At the ML-r2SCAN+rVV10 with HSE06 band edges level, Tb on Si's site in Ag2CdSiS4 in I-42m (remark: further charges may be stable; 4f levels left out) shows a (+/0) level relative to the valence band maximum of 0.20 eV.
At the ML-HSE06 level, Znᵢ in spinel ZnSc₂Se₄ (remark: further charges may be stable) shows a (+/0) level relative to the valence band maximum of 1.15 eV.
According to ML-r2SCAN with HSE06 band edges, Pd_Zn in Bi₂ZnCeO₆ in R3, rhombohedral (remark: further charges may be stable) has a (+/0) level relative to the valence band maximum of 1.78 eV.
At the ML-r2SCAN with HSE06 band edges level, Ru_Cu in Cu₃PSe₄ in I4̄2m, tetragonal (remark: further charges may be stable) shows a (+/0) level relative to the valence band maximum of 0.44 eV.
According to ML-r2SCAN with HSE06 band edges, F on O's site in Nd2AlO3N in I4mm (remark: further charges may be stable; 4f levels left out) has a (+/0) level relative to the valence band maximum of 2.32 eV.
According to ML-HSE06, La_Cd in ordered CdTe₀.₂₅Se₀.₇₅ in Pmm2, orthorhombic (remark: further charges may be stable) has a (+/0) level relative to the valence band maximum of 1.26 eV.
According to ML-r2SCAN with HSE06 band edges, interstitial Ca in BaCaSi2As2N2 in I4/mmm (remark: further charges may be stable) has a (+/0) level relative to the valence band maximum of 1.43 eV.
According to ML-HSE06, Zn_Zr in MgZrN₂ in I4₁/amd, tetragonal (remark: further charges may be stable) has a (+/0) level relative to the valence band maximum of 0.03 eV.
According to ML-r2SCAN+rVV10 with HSE06 band edges, V_As in CaGa₄As₄Se in R3m, rhombohedral (remark: further charges may be stable) has a (+/0) level relative to the valence band maximum of 0.67 eV.
At the ML-r2SCAN with HSE06 band edges level, N_O in Ba₂HfO₄ in I4/mmm, tetragonal (remark: further charges may be stable) shows a (+/0) level relative to the valence band maximum of 1.35 eV.
At the ML-HSE06 level, Si_V in VO(PO₄) in P4/n, tetragonal (remark: further charges may be stable) shows a (+/0) level relative to the valence band maximum of 0.83 eV.
According to ML-r2SCAN with HSE06 band edges, interstitial O in AcRhO3 in Pnma (remark: further charges may be stable) has a (+/0) level relative to the valence band maximum of 0.34 eV.
At the ML-DD-RSH-CAM level, Mgᵢ in ordered KMg₀.₅Zn₀.₅P in Ibam, orthorhombic (remark: further charges may be stable) shows a (+/0) level relative to the valence band maximum of 2.02 eV.
According to ML-r2SCAN+rVV10 with HSE06 band edges, F_Se in CaSe in Fm3̄m, cubic (remark: further charges may be stable) has a (+/0) level relative to the valence band maximum of 2.86 eV.
At the ML-r2SCAN with HSE06 band edges level, Al on Zn's site in MgZn7O8 in Cm (remark: further charges may be stable) shows a (+/0) level relative to the valence band maximum of 2.78 eV.
According to ML-r2SCAN with HSE06 band edges, Sr_Ag in AgBiS₂ in R3̄m, rhombohedral (remark: further charges may be stable) has a (+/0) level relative to the valence band maximum of 1.09 eV.
According to ML-DD-RSH-CAM, V_O in Na₃BO₃ in Pnma, orthorhombic (remark: further charges may be stable) has a (+/0) level relative to the valence band maximum of 4.97 eV.
At the ML-r2SCAN with HSE06 band edges level, N_Ge in CuGe₄As₂P₂N₃ in P1̄, triclinic (remark: further charges may be stable) shows a (+/0) level relative to the valence band maximum of 0.24 eV.
According to ML-HSE06, F_O in CaMoO₄ in I4₁/a, tetragonal (remark: further charges may be stable) has a (+/0) level relative to the valence band maximum of 3.53 eV.
At the ML-r2SCAN+rVV10 with HSE06 band edges level, S_P in Tm₃Cu₆PS₁₀ in Pmna, orthorhombic (remark: further charges may be stable; 4f levels left out) shows a (+/0) level relative to the valence band maximum of 0.73 eV.
At the ML-DD-RSH-CAM level, V_F in ZnAlF₅ in C2/c, monoclinic (remark: further charges may be stable) shows a (+/0) level relative to the valence band maximum of 8.97 eV.
At the ML-r2SCAN with HSE06 band edges level, Oᵢ in CsInMo₂O₈ in P3̄m1, trigonal (remark: further charges may be stable) shows a (+/0) level relative to the valence band maximum of 1.57 eV.
At the ML-HSE06 level, Se on Sn's site in Cu6SnWS8 in F-43m (remark: further charges may be stable) shows a (+/0) level relative to the valence band maximum of 0.36 eV.
At the ML-HSE06 level, Mgᵢ in La₄Mg₄Zr₅O₂₀ in Cmc2₁, orthorhombic (remark: further charges may be stable) shows a (+/0) level relative to the valence band maximum of 4.98 eV.